Surrogate-model predictions

compound & method & remark & result \\
\hline
TaO$_{2}$(110) on a Gd$_{2}$BiO$_{2}$(101) substrate & ML-predicted r²SCAN+rVV10 & - & work of separation per unit area 2.3 J/m² \\
Y$_{3}$Ge$_{4}$(001) on a Ca$_{3}$WO$_{6}$(10$\bar{1}$) substrate & ML-predicted r²SCAN+rVV10 & this method failed a lab check: work of separation & work of separation per unit area 1.5 J/m² \\
P63/mmc Ti(0001) on Fd-3m LiZn(100) & ML-predicted r²SCAN+rVV10 & - & work of separation per unit area 2.5 J/m² \\
P63/mmc Mo2GaC(10-12) on P21/c Bi2O3(010) & ML-predicted r²SCAN+rVV10 & this method failed a lab check: work of separation & work of separation per unit area 1.4 J/m² \\
HoAs(100) on a Ru$_{2}$Si(001) substrate & ML-predicted r²SCAN+rVV10 & - & work of separation per unit area 2.4 J/m² \\
Au(111) on an Ag$_{4}$SiO$_{4}$(111) substrate & ML-predicted r²SCAN+rVV10 & this method failed a lab check: work of separation & work of separation per unit area 1.3 J/m² \\
I4/mmm In(101) on R-3m CuAlO2(11-20) & ML-predicted r²SCAN+rVV10 & this method failed a lab check: work of separation & work of separation per unit area 0.8 J/m² \\
hexagonal La(0001) on a ZnGeP$_{2}$(110) substrate & ML-predicted r²SCAN+rVV10 & this method failed a lab check: work of separation & work of separation per unit area 2.4 J/m² \\
Ti$_{2}$N(111) on a Ca(110) substrate & ML-predicted r²SCAN+rVV10 & - & work of separation per unit area 1.7 J/m² \\
tetragonal ZrO$_{2}$(100) on a Bi$_{2}$Te$_{2}$Se(0001) substrate & ML-predicted r²SCAN+rVV10 & - & work of separation per unit area 0.5 J/m² \\
Ni$_{2}$Si(001) on a Ti$_{3}$Se$_{4}$(10$\bar{1}$0) substrate & ML-predicted r²SCAN+rVV10 & - & work of separation per unit area 2.2 J/m² \\
P63/mmc Ti(0001) on Imm2 Cu2GeTe3(010) & ML-predicted r²SCAN+rVV10 & - & work of separation per unit area 2.4 J/m² \\
Cmcm Pd3S(001) on P4/mmm FePd(101) & ML-predicted r²SCAN+rVV10 & - & work of separation per unit area 2.7 J/m² \\
CuZn(110)/KTaO$_{3}$(110) (cubic perovskite structure) & ML-predicted r²SCAN+rVV10 & this method failed a lab check: a work of adhesion's change between two substrates & interface separation energy 0.7 J/m² \\
SrGeTeO$_{6}$(0001) on a SiO$_{2}$(101) (I$\bar{4}$2d) substrate & ML-predicted r²SCAN+rVV10 & - & work of separation per unit area 0.9 J/m² \\
Fm-3m NiSi2(111) on R-3 ZnTiO3(0001) & ML-predicted r²SCAN+rVV10 & this method failed a lab check: work of separation & work of separation per unit area 1.1 J/m² \\